Task: estimate the ML-r2SCAN result for amorphous Ge₃₅Se₃₂Ti₃₃ (remark: a learned potential made the glass).
Answer: DC dielectric constant 21

Q: What does ML-HSE06+SOC give for a ZnSe/GaPSb (Sb content 68.75%) heterostructure, (001) orientation, at the in-plane lattice constant of GaAs (remark: this method failed a lab check)?
A: The hole barrier from ZnSe into GaP₀.₃₁₂₅Sb₀.₆₈₇₅ is -1.6 eV.

Q: What does ML-r2SCAN give for LaHf4B4Rh2O (P4mm)?
A: The ρ(300 K) is 36 μΩ cm.

Task: estimate the ML-HSE06+SOC result for In0.75Ga0.25As/ZnTe on AlSb(001) (remark: this method failed a lab check).
Answer: hole barrier from In₀.₇₅Ga₀.₂₅As into ZnTe 0.2 eV

Task: estimate the ML-r2SCAN+rVV10 result for amorphous Nb91Cu9 oxynitride with 52% N (remark: a learned potential made the glass).
Answer: ΔE_form -1.8 eV/atom

Task: estimate the ML model of the study of a defect (r2SCAN+rVV10, against HSE06's band edges) result for hydrogen at an interstitial site in Ga₂BiP (I4̄2d) (remark: further charges may be stable).
Answer: defect formation energy E_f (E_F at midgap, most favorable chemical potentials) 1.7 eV

Task: estimate the ML-r2SCAN result for the interface between crystalline NbWC₂ and Al₂O₃, with 2 O/nm² at the interface (remark: a learned potential made the glass; this method failed a lab check).
Answer: effective metal work function 5.2 eV

Q: What does ML-r2SCAN give for GdIrCd (Pnma)?
A: The enthalpy of formation is -0.6 eV/atom.

Task: estimate the ML-r2SCAN result for the (111̄) surface plane of V₁₅AgC₈ (Cm).
Answer: DFT-r2SCAN adsorption energy of atomic sulfur -3.6 eV

Task: estimate the ML-r2SCAN result for LiTiO(PO4) (P21/c) (remark: without LO-TO splitting).
Answer: highest phonon wavenumber at q = 0 (without LO–TO splitting) 1134 cm-1

Task: estimate the ML-r2SCAN result for the (001) surface plane of Cs₂KZn₂F₇ (I4/mmm).
Answer: VBM depth below vacuum 5.1 eV

Task: estimate the ML-r2SCAN result for the (0001) surface of ScZr3Te4 (P-3m1).
Answer: work function Φ 3.7 eV

Task: estimate the ML-r2SCAN+rVV10 with HSE06 band edges result for the LaZn₅ (101̄0) (P6/mmm)/SrS (100) (Fm3̄m) interface (remark: this method failed a lab check).
Answer: n-type Schottky barrier 0.7 eV

Task: estimate the ML-r2SCAN+rVV10 with HSE06 band edges result for Si₃N₄ (101̄0) (P31c) on ZnAl₂Te₄ (100) (I4̄).
Answer: hole barrier from Si₃N₄ into ZnAl₂Te₄ -1.3 eV

Q: What does ML-r2SCAN give for Ba₄Li₂InBi₃As₂ (C2)?
A: The enthalpy of formation is -1.0 eV/atom.

Q: What does ML-r2SCAN with HSE06's shift give for amorphous Al62Si32Ge6 oxide (remark: a learned potential made the glass; this method failed a lab check)?
A: The predicted Tauc bandgap E_g is 5.5 eV.